Surrogate-model predictions

## F-43m LuNiSb(110) on Pm-3m Ca3SnO(100)
ML-r2SCAN+rVV10 results
work of separation (WoS): 1.16 J/m²

## InF₃(011̄2) (R3̄c)/MgMoN₂(0001) (P6₃/mmc)
ML-r2SCAN+rVV10 results
work of separation (WoS): 2.81 J/m²

## ScGe(010) (Cmcm)/Cu₂CdSnS₄(001) (I4̄2m)
ML-r2SCAN+rVV10 results
remark: this method failed a lab check: work of separation
work of separation (WoS): 1.53 J/m²

## GeAsSe(001) (Pnna)/PrN(100) (Fm3̄m)
ML-r2SCAN+rVV10 results
work of separation (WoS): 0.53 J/m²

## Co₂MnGe(100) (Fm3̄m)/MnAs(101̄0) (P6₃/mmc)
ML-r2SCAN+rVV10 results
work of separation (WoS): 2.78 J/m²

## Sr₃Sn₂O₇(100) (Cmcm)/InGaN₂(100) (Pmc2₁) [wurtzite (11-20)]
ML-r2SCAN+rVV10 results
work of separation (WoS): 2.15 J/m²

## Fm-3m LuS(100) on R-3 CaSnO3(10-14)
ML-r2SCAN+rVV10 results
remark: this method failed a lab check: work of separation
work of separation (WoS): 2.34 J/m²

## Fm-3m ThGe(100) on Pm-3m YZn(100)
ML-r2SCAN+rVV10 results
work of separation (WoS): 2.05 J/m²

## Ca₄Sb₂O(001) (I4/mmm)/CaSb₂O₆(101̄2) (P3̄1m)
ML-r2SCAN+rVV10 results
work of separation (WoS): 1.25 J/m²

## HfB₂(101̄1) (P6/mmm)/Mg₃Sb₂(0001) (P3̄m1)
ML-r2SCAN+rVV10 results
remark: this method failed a lab check: work of separation
work of separation (WoS): 1.71 J/m²

## Sr(111)/WO₂(111) interface
ML-r2SCAN+rVV10 results
remark: this method has passed no lab check, and failed one on pairs that react
interfacial cleavage energy: 1.8 J/m²

## Co(101̄0) (P6₃/mmc)/CoPt(100) (P4/mmm)
ML-r2SCAN+rVV10 results
work of separation (WoS): 3.84 J/m²

## R3m GeTe(11-20) on R-3m CuCrO2(1-102)
ML-r2SCAN+rVV10 results
work of separation (WoS): 0.84 J/m²

## YSi₂(101̄1) (P6/mmm)/Hf₅Ge₃(0001) (P6₃/mcm)
ML-r2SCAN+rVV10 results
work of separation (WoS): 2.79 J/m²

## GeO₂(101̄0) (P3₁21)/InGaO₃(0001) (P6₃/mmc)
ML-r2SCAN+rVV10 results
work of separation (WoS): 2.42 J/m²

## I4/mmm VNi3(112) on I41md NbAs(001)
ML-r2SCAN+rVV10 results
work of separation (WoS): 4.69 J/m²

## CuAlO₂(011̄2) (R3̄m)/TlInTe₂(110) (I4/mcm)
ML-r2SCAN+rVV10 results
work of separation (WoS): 0.63 J/m²

## Pm-3m ScRh3(111) on C2/m Y2Si2O7(110)
ML-r2SCAN+rVV10 results
remark: this method failed a lab check: work of separation
work of separation (WoS): 1.45 J/m²

## ZnS(111)B (F4̄3m)/AlP(111)B (F4̄3m)
ML-r2SCAN+rVV10 results
work of separation (WoS): 0.52 J/m²

## Ir(001)/YF₃(001) interface
ML-r2SCAN+rVV10 results
remark: this method failed a lab check: a work of adhesion's change between two substrates
interfacial cleavage energy: 0.89 J/m²

## KMgH₃(110) (Pm3̄m)/YScO₃(001) (Pnma)
ML-r2SCAN+rVV10 results
work of separation (WoS): 1.98 J/m²

## PtTe₂(0001) (P3̄m1)/Ba₂HfS₄(001) (I4/mmm)
ML-r2SCAN+rVV10 results
remark: this method failed a lab check: work of separation
work of separation (WoS): 0.39 J/m²

## La₁₀Si₈O₃(101̄0) (P6/mmm)/PtSi(011) (Pnma)
ML-r2SCAN+rVV10 results
work of separation (WoS): 2.43 J/m²

## K(110) (Im3̄m)/NbRh₃(100) (Pm3̄m)
ML-r2SCAN+rVV10 results
work of separation (WoS): 1.23 J/m²

## Sr₃Ti₂O₇(001) (I4/mmm)/Cu₃TaS₄(100) (P4̄3m)
ML-r2SCAN+rVV10 results
work of separation (WoS): 1.02 J/m²

## Ni(111) (Fm3̄m)/NbGa₃(101) (I4/mmm)
ML-r2SCAN+rVV10 results
work of separation (WoS): 3.58 J/m²

## V(110) (Im3̄m)/KYS₂(101̄4) (R3̄m)
ML-r2SCAN+rVV10 results
remark: this method failed a lab check: work of separation
work of separation (WoS): 1.7 J/m²

## I4/mmm WSi2(001) on Cmce Ga(100)
ML-r2SCAN+rVV10 results
work of separation (WoS): 1.94 J/m²

## LaH₂(111) (Fm3̄m)/YFeO₃(110) (Pnma)
ML-r2SCAN+rVV10 results
remark: this method failed a lab check: work of separation
work of separation (WoS): 1.73 J/m²

## Zr(0001) on HfO2(100) (polar orthorhombic hafnia structure)
ML-r2SCAN+rVV10 results
remark: this method failed a lab check: a work of adhesion's change between two substrates
interfacial cleavage energy: 2.49 J/m²

## Hf₅Te₄(110) (I4/m)/SrMg₂As₂(0001) (P3̄m1)
ML-r2SCAN+rVV10 results
remark: this method failed a lab check: work of separation
work of separation (WoS): 0.59 J/m²

## Mg(0001) (P6₃/mmc)/GaF₃(0001) (R3̄c)
ML-r2SCAN+rVV10 results
remark: this method failed a lab check: work of separation
work of separation (WoS): 2.07 J/m²